{"compound": "orthorhombic SnPt₅Ge₂(103)", "space_group": "Immm", "method": "ML-r²SCAN", "vacuum work function [eV]": 4.91}